Surrogate-model predictions

With ML-r2SCAN+rVV10, we obtain for P-3m1 Sc2C(0001) on F-43m ZnS(100) (remark: this method failed a lab check: work of separation) an ideal work of separation (W<sub>sep</sub>) of 2.33 J m-2.

Calculations on Al(111)/VC(001) with ML-r2SCAN+rVV10 (remark: this method has passed no lab check, and failed one on pairs that react) yield a separation work of 1.79 J m-2.

With ML-r2SCAN+rVV10, we obtain for Ga<sub>2</sub>O<sub>3</sub>(100) [C2/m] covered by Sr<sub>3</sub>As<sub>4</sub>(110) [Fdd2] an ideal work of separation (W<sub>sep</sub>) of 0.74 J m-2.

Calculations on NbRu(110) [P4/mmm] covered by Co<sub>2</sub>B(110) [I4/mcm] with ML-r2SCAN+rVV10 yield an ideal work of separation (W<sub>sep</sub>) of 5.62 J m-2.

Calculations on SrHg(110) [Pm-3m] covered by SrSn(010) [Cmcm] with ML-r2SCAN+rVV10 yield an ideal work of separation (W<sub>sep</sub>) of 0.76 J m-2.

Calculations on Ti<sub>3</sub>InN(110) [Pm-3m] covered by Nb<sub>2</sub>Se<sub>3</sub>(10-1) [P2<sub>1</sub>/m] with ML-r2SCAN+rVV10 yield an ideal work of separation (W<sub>sep</sub>) of 2.43 J m-2.

With ML-r2SCAN+rVV10, we obtain for I4/mmm ZrAl3(101) on P-3m1 Ta2C(0001) an ideal work of separation (W<sub>sep</sub>) of 3.97 J m-2.

Calculations on SnS<sub>2</sub>(0001) [P-3m1] covered by GdTaO<sub>4</sub>(010) [P2/c] with ML-r2SCAN+rVV10 yield an ideal work of separation (W<sub>sep</sub>) of 0.23 J m-2.